Surrogate-model predictions

{"compound": "C-type yttrium(III) oxide", "system": "complex formed by Ga substituting for Y and Si substituting for Y", "method": "ML-predicted HSE06", "remark": "shallow levels aren't counted", "(3-/2-) thermodynamic transition level above the valence band edge [eV]": 5.2}
{"compound": "monoclinic HfO2", "space_group": "P21/c", "system": "Be on Hf's site next to Be on Hf's site", "method": "ML-predicted HSE06", "remark": "shallow levels aren't counted", "(2-/-) thermodynamic transition level above the valence band edge [eV]": 1.74}